Machine-learning estimates, not calculations

α-aluminium oxide, defect pair of selenium substituting for oxygen and silicon substituting for aluminum
functional: ML-predicted HSE06
Eb (Se_O• + Si_Al• → (Se_O-Si_Al)••, > 0 is attractive): -0.25 eV

cubic boron nitride (space group F-43m, cubic), defect pair of silicon substituting for boron and an interstitial lithium atom
functional: ML-estimated HSE06
Eb (Si_B• + Li_i′ → (Si_B-Li_i)×, > 0 is attractive): 2.55 eV

monoclinic indium gallium zinc oxide (space group P2/m, monoclinic), defect pair of yttrium substituting for gallium and zinc on the gallium site, an ordered alloy
functional: surrogate HSE06
Eb (Y_Ga• + Zn_Ga× → (Y_Ga-Zn_Ga)•, > 0 is attractive): 0.27 eV

anatase TiO2 (space group I41/amd), Y on Ti's site next to interstitial Mn
functional: ML-estimated HSE06
Eb (Y_Ti′ + Mn_i•• → (Y_Ti-Mn_i)•, > 0 is attractive): 0.29 eV

diamond cubic elemental silicon, defect pair of a titanium substitutional and an interstitial hydrogen atom
functional: surrogate HSE06
Eb (neutral pair from neutral constituents, > 0 is attractive): 0.28 eV

monoclinic zirconium oxide (space group P2_1/c, monoclinic), defect pair of selenium substituting for oxygen and titanium substituting for zirconium
functional: ML-HSE06
Eb (Se_O•• + Ti_Zr× → (Se_O-Ti_Zr)••, > 0 is attractive): 0.79 eV

monoclinic hafnium dioxide, defect pair of an interstitial copper atom and an interstitial nitrogen atom
functional: ML-predicted HSE06
Eb (Cu_i• + N_i× → (Cu_i-N_i)•, > 0 is attractive): 0.82 eV

2H-tungsten(IV) selenide, defect pair of calcium substituting for tungsten and rhenium substituting for tungsten
functional: ML-estimated HSE06
Eb (Ca_W′′ + Re_W• → (Ca_W-Re_W)′, > 0 is attractive): 0.96 eV

B3 aluminium arsenide, defect pair of silicon substituting for aluminum and an interstitial iron atom
functional: estimated HSE06
Eb (neutral pair from neutral constituents, > 0 is attractive): 0.12 eV

zinc-blende ZnSe (space group F-43m), Ag on Zn's site next to Cl on Se's site
functional: ML-HSE06
Eb (Fermi energy at the conduction band edge, > 0 is attractive): 0.74 eV

zincite (zinc monoxide), defect pair of iron substituting for zinc and sodium substituting for zinc
functional: ML-estimated HSE06
Eb (Fermi energy at the conduction band edge, > 0 is attractive): 0.08 eV

cubic yttrium(III) oxide (space group Ia-3, cubic), defect pair of an interstitial cobalt atom and an interstitial hydrogen atom
functional: ML-HSE06
Eb (neutral pair from neutral constituents, > 0 is attractive): 3.05 eV